Estimates, from a fitted model

# ML-estimated ionisation energy [eV]; ML-estimated highest phonon frequency [cm-1]; ML-estimated Debye θ [K]; ML-estimated tensile modulus [GPa]
Br2ClHg3NaSe2: 6.7 290 125 25.0
SnBH5N2O3: 6.8 3500 405 55
NiP0.98Nb0.02S3: 6.3 590 234 54
Pb2Se3: 5.1 200 148 41.1
Se4SnZr: 6.1 260 198 47.8
Ag2Se3Zr: 5.8 230 172 45.8
BaNa4P2 (R-3m): 3.0 250 303 44.9
CuFLiS: 5.3 490 343 64